Crystal  Functional  Remark  Electron barrier [eV]
ScGe contact to AlSb(001)  ML-r2SCAN with HSE06 band edges  this method failed a lab check  0.71
PtTe contact to Si(100)  ML-r2SCAN with HSE06 band edges  this method failed a lab check  0.66
ScNiSi on Ge(110)  ML-r2SCAN with HSE06 band edges  this method failed a lab check  0.43
PdSb₂ contact to Ge(111)  ML-r2SCAN with HSE06 band edges  this method failed a lab check  0.70
NbCrN contact to CdS(0001)  ML-r2SCAN with HSE06 band edges  this method failed a lab check  -0.10
Mg₂Er contact to SiGe(100)  ML-r2SCAN with HSE06 band edges  this method failed a lab check; 4f levels left out  0.30
Hf₂Si contact to AlGaN₂(0001)  ML-r2SCAN with HSE06 band edges  this method failed a lab check  0.78
Hf₃Si₂ contact to AlN(0001)  ML-r2SCAN with HSE06 band edges  this method failed a lab check  2.11
VPt contact to AlGaN₂(0001)  ML-r2SCAN with HSE06 band edges  this method failed a lab check  1.91
Ni2In on BeTe(110)  ML-r2SCAN with HSE06 band edges  this method failed a lab check  1.74
LaSn₃ contact to diamond(100)  ML-r2SCAN with HSE06 band edges  this method failed a lab check  4.42
Pt₃Pb contact to ZnS(001)  ML-r2SCAN with HSE06 band edges  this method failed a lab check  1.74